Cu₃Au(111) deposited on Ta₂O₅(111); ML-r2SCAN+rVV10 with HSE06 band edges; n-type Schottky barrier height 1.12 eV
Y₃O₂Cd₃(112̄2) surface (space group P6̄2m); an ML model of the study of adsorption in HSE06+D4 (starting from r2SCAN's structures); energy of adsorption of CO from the D4-corrected HSE06 hybrid functional -1.69 eV
CdSn2PbP4 (space group I-4), (121) surface; ML-r2SCAN+rVV10; surface energy σ 0.65 J m⁻²
Ra₃Hg₂Sb₃H₃Cl₄ (space group C2/m); ML-r2SCAN and HSE06; static dielectric constant ε0 12.9
Cu₃V₂O₈ (copper(II) orthovanadate) (space group C2); ML-r2SCANh; predicted band-gap energy 2.47 eV
KAlGeSe₄ (space group P2₁); ML-DFT-r2SCAN; heat of formation -0.92 eV/atom
82ZrO₂-7.1P₂O₅-8.7MgO-2.2K₂O glass (mol%); ML-r2SCAN with HSE06's shift (remark: a learned potential made the glass; this method failed a lab check); predicted Tauc optical gap 5.25 eV
As₁₂Sb₈Te₆₉Se₁₁ glass; ML-r2SCAN+D3 (remark: a learned potential made the glass); predicted band gap Eg excluding band-tail states 0.93 eV
Ge₃₇Mg₁₁In₁₂Se₄₀ glass; ML-r2SCAN+rVV10 (remark: a learned potential made the glass); formation energy -0.36 eV/atom
Sc₅Pt₆Al (space group Immm); ML-DFT-r2SCAN; heat of formation -1.25 eV/atom
Al(001) deposited on LaPO₄(001); ML-r2SCAN+rVV10 (remark: this method failed a lab check); ideal work of separation (W_sep) 0.63 J m⁻²
BaSr₃Co₃Cu₂Rh₃ (space group Fm3̄m); ML-r2SCAN+rVV10; plasma energy 2.29 eV
Rb2MnF4 (space group P4/mmm); ML-DFT-r2SCAN (remark: without LO-TO splitting); top zone-centre optical mode 424 cm-1
ScSiSe₂(0001) surface (space group R3̄m); ML-DFT-r2SCAN; surface energy σ 0.03 J m⁻²
30.7Al₂O₃-34TiO₂-27.5HfO₂-7.8ZrO₂ glass (mol%); ML-r2SCAN with HSE06's shift (remark: a learned potential made the glass; this method failed a lab check); predicted Tauc optical gap 4.35 eV
AgCdV3O9 (space group C2/m); ML-r2SCAN+rVV10; heat of formation -2.14 eV/atom
EuCdBi2 (space group I4/mmm), (118) surface; ML-DFT-PBEsol; surface energy σ 0.57 J m⁻²
Sb₂₃As₇₇ glass; an ML model of a learned potential; specific mass 5.14 g/cm^3
Sr₃ZrSi₂O₉(1 0 0) surface (space group P2₁/c); ML-DFT-r2SCAN; IP 6.06 eV
InGa₃Pt₅ (space group P4mm); ML-DFT-r2SCAN; heat of formation -0.59 eV/atom
La₄As₃P₄ (space group Pm3̄m); ML-r2SCAN+rVV10; plasma energy 3.96 eV
Al₂ZnSnAsP₃ (space group P1̄); ML-DFT-r2SCAN; elastic shear modulus 44.3 GPa
MnZr₆Br₁₂ (space group R3̄); ML-r2SCAN+rVV10; effective hole mass 4.5 m₀
amorphous Ge38Si21Sb41; ML-r2SCAN+rVV10 (remark: a learned potential made the glass); modulus of elasticity in tension 55 GPa
Si₀.₇₅Y₀.₂Ta₀.₀₅O₁.₃₅₃N₀.₃₈₂ glass; ML-DFT-r2SCAN (remark: a learned potential made the glass); formation energy -2.61 eV/atom
Pb₄Se₃S (space group P4/mmm), F_Se center; an ML model of the study of a defect (r2SCAN, against HSE06's band edges) (remark: further charges may be stable); defect formation energy E_f (EF at midgap, most favorable chemical potentials) 0.53 eV
LaTiN2 (space group P4/nmm); ML-r2SCAN+rVV10; plasma energy 3.63 eV
K₃MoO₄ (space group I4̄2m); ML-DD-r2SCANH; predicted band-gap energy 3.28 eV
YS/β-Ga₂O₃(2̄01) Schottky junction; ML-DFT-r2SCAN; areal energy density of the interface -3.35 J m⁻²
Sc₄BiO₂(0 0 1) surface (space group Cmcm); ML-DFT-r2SCAN; electron work function 3.21 eV
Se₃₁Ge₁₇W₅₂ glass; ML-DFT-r2SCAN (remark: a learned potential made the glass); static relative permittivity 17.1
a-Al₂O₃ with a crystalline Ru₃Ti metal gate, with 4.5 interfacial O atoms per nm²; ML-DFT-r2SCAN (remark: a learned potential made the glass; this method failed a lab check); Φm,eff 4.79 eV